Estimated by a model fitted to DFT

We ran ML-hybrid DFT (HSE06) on the N_O-Y_Si complex in disilicon dinitride oxide (Cmc2₁) and found that its binding energy (positive if they attract) (N_O(0) + Y_Si(0) → N_O–Y_Si(0)) is 0.94 eV.
When Be on In's site next to Zn on In's site in bixbyite In2O3 (Ia-3) is calculated with estimated hybrid DFT (HSE06), the binding energy (positive if they attract) (Be_In(+1) + Zn_In(0) → Be_In–Zn_In(+1)) is 1.13 eV.
When the Be_Al-Hᵢ complex in α-aluminum oxide (R3̄c) is calculated with ML-predicted hybrid DFT (HSE06), the binding energy (positive if they attract) (Be_Al(-1) + H_i(+1) → Be_Al–H_i(0)) is 1.23 eV.
When Y on Si's site next to interstitial Na in alpha-quartz SiO2 (P3221) is calculated with ML-predicted hybrid DFT (HSE06), the binding energy (positive if they attract) (Y_Si(-1) + Na_i(-1) → Y_Si–Na_i(-2)) is 0.2 eV.
When the Sn_La-Zr_La complex in rhombohedral LAO is calculated with ML-predicted hybrid DFT (HSE06), the binding energy (positive if they attract) (Sn_La(+1) + Zr_La(+1) → Sn_La–Zr_La(+2)) is 0.12 eV.
We ran surrogate hybrid DFT (HSE06) on Li on Zr's site next to Sr on Hf's site in HfZrO4 (Pc) (an ordered alloy) and found that its binding energy (positive if they attract) (Li_Zr(-3) + Sr_Hf(-2) → Li_Zr–Sr_Hf(-5)) is -0.64 eV.
We ran ML-predicted hybrid DFT (HSE06) on the Ge_Zn-Naᵢ complex in zinc-blende ZnS and found that its binding energy (positive if they attract) (Ge_Zn(+2) + Na_i(+1) → Ge_Zn–Na_i(+3)) is -0.93 eV.
When the Ga_Sb-I_Sb complex in zinc-blende gallium antimonide (F4̄3m) is calculated with ML-hybrid DFT (HSE06), the binding energy (positive if they attract) (between neutral defects) is 1.8 eV.
When the F_P-Fᵢ complex in 3C-gallium(III) phosphide is calculated with estimated hybrid DFT (HSE06), the binding energy (positive if they attract) (F_P(+2) + F_i(-1) → F_P–F_i(+1)) is 2.54 eV.
When the Ge_Ga-Liᵢ complex in hexagonal gallium(III) nitride is calculated with ML-estimated hybrid DFT (HSE06), the binding energy (positive if they attract) (between neutral defects) is -0.47 eV.
When the I_Si-Sn_Si complex in diamond cubic silicon is calculated with ML-predicted hybrid DFT (HSE06), the binding energy (positive if they attract) (I_Si(+3) + Sn_Si(0) → I_Si–Sn_Si(+3)) is 0.2 eV.
We ran surrogate hybrid DFT (HSE06) on the Se_S-Sr_Mo complex in 2H-molybdenum disulphide (P6₃/mmc) and found that its binding energy (positive if they attract) (Se_S(0) + Sr_Mo(0) → Se_S–Sr_Mo(0)) is 0.19 eV.